Estimates from a network trained on simulations for known or invented materials

ML-r2SCAN+rVV10 gives orthorhombic GeAsS (Pnna) (temperature: 300) an isotopically pure average lattice thermal conductivity at 300 K (r2SCAN, BTE) of 5.6 W/(m K). ML-r2SCAN+U predicts that a monoclinic MnCaCl5(001) slab (C2/c) (from the bulk band edges) has an ionisation energy of 7.64 eV.